# ML estimates

La$_6$Ti$_2$NbGe$_9$Rh$_{12}$ [P-4m2]
functional: ML-r2SCAN
shear modulus: 48.8 GPa

Al$_5$Nb$_2$ [P4/mbm]
functional: ML-r2SCAN
shear modulus: 87 GPa

Zr$_2$Hf$_2$RbC$_5$ [R3m]
functional: ML-r2SCAN
shear modulus: 78 GPa

Pb$_2$Sn$_3$Mg$_4$O$_{14}$ [Immm]
functional: ML-r2SCAN
shear modulus: 70 GPa

CuPt$_4$Y$_2$As$_3$ [P-4m2]
functional: ML-r2SCAN
shear modulus: 26.7 GPa

InRh$_6$Y$_5$ [Immm]
functional: ML-r2SCAN
shear modulus: 40.2 GPa

VFeKO$_4$ [P2$_1$]
functional: ML-r2SCAN+U
shear modulus: 17.3 GPa

Al$_3$N [R-3m]
functional: ML-r2SCAN
shear modulus: 73 GPa

C12H21CuN2Si [P-1]
functional: ML-r2SCAN+rVV10
shear modulus: 4.91 GPa

Rb$_2$Tl$_4$Te$_3$PtO [R3]
functional: ML-r2SCAN+rVV10
shear modulus: 9.3 GPa

Co$_2$Mg$_5$Y$_4$ [P2/m]
functional: ML-r2SCAN
shear modulus: 20.4 GPa

ErCo3Li2 [P63/mmc]
functional: ML-r2SCAN
shear modulus: 34.6 GPa

SnZrLa$_2$As$_2$O$_{12}$ [P-1]
functional: ML-r2SCAN
shear modulus: 55 GPa

Mg$_4$Ni$_6$Y [P-6m2]
functional: ML-r2SCAN
shear modulus: 41.3 GPa

SnGaV$_4$Sc$_4$N$_4$ [Cmcm]
functional: ML-r2SCAN
shear modulus: 96 GPa

CaGa4O7 [C2/c]
functional: ML-r2SCAN
shear modulus: 39.6 GPa